Within ML-r2SCAN and HSE06, BaZn5Ga2C4O17 in C2 is found to have an optical dielectric constant of 3.0.
PbWO4 in C2 was studied in ML-r2SCANh, where its optical dielectric constant equals 4.5.